Neural-network predictions for possibly hypothetical materials (not calculations):

At the ML-r²SCAN+rVV10 with HSE06 band edges level, a rhombohedral KLaO$_2$(0001)/cubic Si(100) junction, lattice match 3 shows a valence-band offset (KLaO$_2$ minus Si) of -0.43 eV.
At the ML-r²SCAN level, Ga3 Os2 (I4/mmm) shows a plasma frequency of 4.44 eV.
According to ML-r²SCAN, glassy Hf$_{0.86}$Ge$_{0.14}$O$_{1.11}$N$_{0.6}$ (remark: a learned potential made the glass) has a static dielectric constant of 21.4.
According to ML-r²SCAN, Cu1 Ru1 S4 V1 (Imma) has a heat of formation of -0.77 eV/atom.
At the ML-r²SCAN with HSE06 band edges level, cobalt substituting for aluminum in aluminum monophosphide (F-43m) (remark: further charges may be stable) shows a (0/-) charge transition level above the VBM of 0.93 eV.
At the ML-HSE06 level, interstitial magnesium in Hg1 Mg7 Te8 (F-43m) (remark: further charges may be stable) shows a (+/0) charge transition level above the VBM of 2.08 eV.
According to ML-r²SCAN, Ca2 In3 Lu1 S8 (P31m) has an estimated E$_g$ of 1.61 eV.
At the ML-r²SCAN with HSE06's shift level, glassy S$_{37}$Te$_{32}$Sb$_{31}$ (remark: a learned potential made the glass; this method failed a lab check) shows an estimated Tauc bandgap E$_g$ of 0.89 eV.
According to ML-r²SCAN, Hg in Pd at 650 K has a grain-boundary segregation free energy ΔG$_{seg}$ of -0.23 eV.
At the ML-r²SCAN+rVV10 with HSE06 band edges level, tetragonal NbAs(103) on top of trigonal La$_2$O$_3$(0001) (remark: this method failed a lab check) shows an n-type Schottky barrier height of 2.13 eV.
At the ML-HSE06 level, Se on Al's site in AgAl3As2Se2 (P-4m2) (remark: further charges may be stable) shows a (0/-) charge transition level above the VBM of 1.04 eV.
At the ML-r²SCAN+rVV10 level, Br3 Cd1 Cl1 Cs2 (Amm2) shows an electron effective mass of 0.46 m₀.